Sr0.5Pb0.5Zr0.5Sn0.5O3/LaIn0.25Lu0.75O3 heterojunction, strained to SrSnO3 (001) | an ML model of a dielectric-dependent hybrid + SOC (remark: this method failed a lab check) | Ev(Sr0.5Pb0.5Zr0.5Sn0.5O3) - Ev(LaIn0.25Lu0.75O3) 0.12 eV
β-Al0.75Ga1.25O3/β-Al1.25Ga0.75O3 heterojunction, strained to β-Ga2O3 (001) | an ML model of a dielectric-dependent hybrid + SOC (remark: this method failed a lab check) | Ev(β-Al0.75Ga1.25O3) - Ev(β-Al1.25Ga0.75O3) 0.14 eV
SrHfO3/AgTa0.5Nb0.5O3 heterojunction, strained to NaTaO3 (001) | an ML model of a dielectric-dependent hybrid + SOC (remark: this method failed a lab check) | Ev(SrHfO3) - Ev(AgTa0.5Nb0.5O3) -1.15 eV
CaSnO3/PbZrO3 heterojunction, strained to YInO3 (001) | an ML model of a dielectric-dependent hybrid + SOC (remark: this method failed a lab check) | Ev(CaSnO3) - Ev(PbZrO3) -1.56 eV
β-Al1.25In0.25Ga0.5O3/β-Al0.75In0.25GaO3 heterojunction, strained to β-Ga2O3 (001) | an ML model of a dielectric-dependent hybrid + SOC (remark: this method failed a lab check) | Ev(β-Al1.25In0.25Ga0.5O3) - Ev(β-Al0.75In0.25GaO3) -0.18 eV
BiGaO3/SrZr0.25Ti0.75O3 heterojunction, strained to SrTiO3 (001) | an ML model of a dielectric-dependent hybrid + SOC (remark: this method failed a lab check) | Ev(BiGaO3) - Ev(SrZr0.25Ti0.75O3) 0.93 eV
Ca0.5Pb0.5Zr0.5Sn0.5O3/BiAl0.25Sc0.75O3 heterojunction, strained to SrHfO3 (001) | an ML model of a dielectric-dependent hybrid + SOC (remark: this method failed a lab check) | Ev(Ca0.5Pb0.5Zr0.5Sn0.5O3) - Ev(BiAl0.25Sc0.75O3) 0.05 eV
K0.5Ag0.5NbO3/SrSn0.5Ti0.5O3 heterojunction, strained to Ba0.5Pb0.5TiO3 (001) | an ML model of a dielectric-dependent hybrid + SOC (remark: this method failed a lab check) | Ev(K0.5Ag0.5NbO3) - Ev(SrSn0.5Ti0.5O3) 0.69 eV
PbSnO3/Sr0.5Pb0.5TiO3 on LSAT(001) | an ML model of a dielectric-dependent hybrid + SOC (remark: this method failed a lab check) | Ev(PbSnO3) - Ev(Sr0.5Pb0.5TiO3) -0.58 eV
KNbO3/Ba0.5Sr0.5TiO3 on LaInO3(001) | an ML model of a dielectric-dependent hybrid + SOC (remark: this method failed a lab check) | Ev(KNbO3) - Ev(Ba0.5Sr0.5TiO3) -0.06 eV
β-Al0.75Ga1.25O3/β-AlScO3 heterojunction, strained to β-Al1.25In0.5Ga0.25O3 (−201) | an ML model of a dielectric-dependent hybrid + SOC (remark: this method failed a lab check) | Ev(β-Al0.75Ga1.25O3) - Ev(β-AlScO3) 0.07 eV
KTaO3/AgNbO3 heterojunction, strained to AgTaO3 (001) | an ML model of a dielectric-dependent hybrid + SOC (remark: this method failed a lab check) | Ev(KTaO3) - Ev(AgNbO3) -1.00 eV
K0.5Ag0.5Ta0.75Nb0.25O3/LaLuO3 heterojunction, strained to Ba0.5Sr0.5ZrO3 (001) | an ML model of a dielectric-dependent hybrid + SOC (remark: this method failed a lab check) | Ev(K0.5Ag0.5Ta0.75Nb0.25O3) - Ev(LaLuO3) 0.13 eV
KTa0.5Nb0.5O3/PbHfO3 heterojunction, strained to LaInO3 (001) | an ML model of a dielectric-dependent hybrid + SOC (remark: this method failed a lab check) | Ev(KTa0.5Nb0.5O3) - Ev(PbHfO3) -0.59 eV
K0.5Ag0.5TaO3/La0.5Bi0.5Al0.25Lu0.75O3 heterojunction, strained to BiScO3 (001) | an ML model of a dielectric-dependent hybrid + SOC (remark: this method failed a lab check) | Ev(K0.5Ag0.5TaO3) - Ev(La0.5Bi0.5Al0.25Lu0.75O3) -0.78 eV
SrSnO3/LaGa0.25Sc0.75O3 on CaZrO3(001) | an ML model of a dielectric-dependent hybrid + SOC (remark: this method failed a lab check) | Ev(SrSnO3) - Ev(LaGa0.25Sc0.75O3) -0.74 eV
SrZrO3/PbHfO3 heterojunction, strained to KNbO3 (001) | an ML model of a dielectric-dependent hybrid + SOC (remark: this method failed a lab check) | Ev(SrZrO3) - Ev(PbHfO3) -1.18 eV
β-Ga2O3/β-Al1.25Ga0.75O3 heterojunction, strained to β-Al0.75Ga1.25O3 (−201) | an ML model of a dielectric-dependent hybrid + SOC (remark: this method failed a lab check) | Ev(β-Ga2O3) - Ev(β-Al1.25Ga0.75O3) 0.32 eV
β-Al1.5In0.5O3/β-Al1.25Ga0.75O3 heterojunction, strained to β-Al0.25In0.5Ga1.25O3 (010) | an ML model of a dielectric-dependent hybrid + SOC (remark: this method failed a lab check) | Ev(β-Al1.5In0.5O3) - Ev(β-Al1.25Ga0.75O3) -0.19 eV
β-Al0.5Ga1.5O3/β-Al1.25In0.25Ga0.5O3 heterojunction, strained to β-Al0.25Ga1.75O3 (010) | an ML model of a dielectric-dependent hybrid + SOC (remark: this method failed a lab check) | Ev(β-Al0.5Ga1.5O3) - Ev(β-Al1.25In0.25Ga0.5O3) 0.21 eV
PbTiO3/LaGaO3 heterojunction, strained to Ba0.5Pb0.5TiO3 (001) | an ML model of a dielectric-dependent hybrid + SOC (remark: this method failed a lab check) | Ev(PbTiO3) - Ev(LaGaO3) 1.15 eV
LaAl0.25Lu0.75O3/KNbO3 heterojunction, strained to SrTiO3 (001) | an ML model of a dielectric-dependent hybrid + SOC (remark: this method failed a lab check) | Ev(LaAl0.25Lu0.75O3) - Ev(KNbO3) 0.55 eV
Ba0.5Sr0.5TiO3/La0.5Y0.5ScO3 on KTaO3(001) | an ML model of a dielectric-dependent hybrid + SOC (remark: this method failed a lab check) | Ev(Ba0.5Sr0.5TiO3) - Ev(La0.5Y0.5ScO3) 0.32 eV
YLuO3/NaTaO3 heterojunction, strained to CaZrO3 (001) | an ML model of a dielectric-dependent hybrid + SOC (remark: this method failed a lab check) | Ev(YLuO3) - Ev(NaTaO3) 0.46 eV